These calculated values have been blurred a little, so none is exact.

For the Ge_La–Hf_La center in hexagonal La2O3 (P-3m1) (remark: the host may rearrange around Ge_La–Hf_La(-2)), the approximate HSE metastable transition level above valence band (-1/-2) is 4.49 eV.
The short answer is that the approximate r²SCAN segregation energy (from the interior of GaAs) for Si in place of Al or Ga at the interface of Al0.5Ga0.5As on GaAs(001) (1.56×10¹⁴ per cm²) is 0.1 eV.
Turning to the Au(001)/MoN-ended MoN(11−20) (δ-MoN type) interface, the approximate r2SCAN+rVV10 work of separation amounts to 2.5 J/m².
Checked the approximate r²SCAN migration barrier (in all three dimensions) for vacancy-assisted diffusion of substitutional Pt on Co sites in Co (P63/mmc, hcp) and got about 0.61 eV.
Approximate r²SCAN predicts the metastable transition level above valence band (0/-1) for the Vac_O–Vac_Zr center in ordered Hf0.5Zr0.5O2 (Pc, alloy with ordered site occupancy) (remark: the host may rearrange around v_O–v_Zr(0)) to be 1.1 eV.
Our approximate r²SCAN estimate of the transition level above valence band (0/-1) for As on Si's site next to a vacancy of Si in 4H-SiC (P63mc) (remark: As_Si–v_Si(0) can rearrange into a lower defect; As_Si–v_Si can rearrange into a lower defect) is 1.74 eV.
When Al substituting for Ge in plane 3 (site 3, 2 Ge and 2 Si neighbors) at the a-Ti0.50(Si,Ge)0.50/Si0.5Ge0.5 interface, sample 10 is treated with approximate HSE06 + spin-orbit coupling, the shift of the electron barrier is about 0.4 eV.
The short answer is that the approximate r²SCAN transition level above valence band (+1/0) for the O_N–Zr_Al center in wurtzite AlN (P63mc) is about 4.00 eV.
Applied to S_Si on the film side of the a-Ti0.50(Si,Ge)0.50/Si0.5Ge0.5 contact (wide sample 3, site 7, neighbors: 7 Ti + 2 Ge + 1 Si), approximate r2SCAN (VASP, relaxed) gives the shift of the electron barrier as -0.02 eV.
The approximate r²SCAN prediction for the unrelaxed work of separation of crystalline WAlC2 on a-ZrO2, interfacial oxygen 2 nm⁻² (remark: a learned potential made the glass) is 3.1 J/m².
The table lists the approximate HSE metastable transition level below conduction band (-2/-3) for Zn_Y in cubic Y2O3 (Ia-3) (remark: some electrons of Zn_Y(-3) may be the host's own) as 0.7 eV.
Turning to migration of the Ga interstitial in SiC (P63mc, 4H, singly positive), the approximate r²SCAN upper bound on the migration barrier (in all three dimensions) amounts to about 2.53 eV.
Result for Bi in place of As at the interface of In0.25Ga0.75As on GaAs(001) (1.56×10¹⁴ per cm²), approximate r²SCAN level, segregation energy (from the interior of GaAs): -0.06 eV.
Modelling a Cu(110) [Fm-3m]/NbO2(100) [I41/a] stack (remark: this method failed a lab check: work of separation) with approximate r2SCAN+rVV10, one finds that the work of separation is 1.03 J/m².
Approximate HSE predicts the binding energy (positive if they attract) (between neutral defects) for the B_Si–Mn_i center in c-Si to be about 1.26 eV.
Approximate r2SCAN+rVV10 with HSE06 band edges valence offset (film less substrate) for the NaInSe2(10-14) [R-3m]/ScAlN2(110) [Pmc21] [wurtzite (10-10)] interface: about 0.31 eV.
